Estimated by a model fitted to DFT

## HfO4Zr (Pc), Be_Hf–V_O pair, an ordered alloy
ML-estimated hybrid DFT (HSE06) results
binding energy of the complex (Be_Hf′′ + V_O•• -> (Be_Hf–V_O)×, positive if bound): 1.99 eV

## polar orthorhombic HfO2 (Pca2_1), Ti_Hf–W_Hf pair
ML-predicted hybrid DFT (HSE06) results
remark: shallow levels aren't counted
charge-state transition level (5-/6-) referenced to the VBM: 5.78 eV

## 4H-CSi, Zn–vacancy pair moving on the C sublattice, +2 charge state
estimated DFT (r2SCAN) results
migration barrier: 4.4 eV

## α-Al2O3 (R-3c), Te_O–Y_Al pair
surrogate hybrid DFT (HSE06) results
binding energy of the complex (Fermi level at the valence band maximum, positive if bound): 0.76 eV

## monoclinic O2Zr, Ca–vacancy pair moving on the Zr sublattice, -6 charge state
surrogate DFT (r2SCAN) results
migration barrier: 2.5 eV

## diamond cubic Si (Fd-3m), F_Si–Cr_i pair
ML-estimated hybrid DFT (HSE06) results
binding energy of the complex (F_Si× + Cr_i• -> (F_Si–Cr_i)•, positive if bound): 1.57 eV